Surrogate-model predictions

| Formula | Space group | Case | Functional | Result |
|---|---|---|---|---|
| zinc-blende GaAs | F-43m | interstitial C next to interstitial N | estimated HSE | E_b for C(i)× + N(i)× -> (C(i)-N(i))× (positive if bound) 1.87 eV |
| ceria (CeO<sub>2</sub>) | - | complex formed by a Mn-on-Ce substitution and a Ta-on-Ce substitution | estimated HSE | E_b for Mn(Ce)•• + Ta(Ce)•• -> (Mn(Ce)-Ta(Ce))•••• (positive if bound) 0.16 eV |